Rb2Np2TlIn4Cl13 (R3) was studied in ML-r2SCAN+rVV10, where its mean electron effective mass equals 21.7 m_e.
B8H6AgClO2 (P21/c) was studied in ML-r2SCAN+rVV10, where its mean electron effective mass equals 1.73 m_e.